Estimates, from a fitted model

Columns: ML-estimated C33 [GPa]; ML-estimated volume per atom [Å³]
Cd3Dy2S6: 100, 24
SmRu1.9Pd0.1Si2: 200, 16.7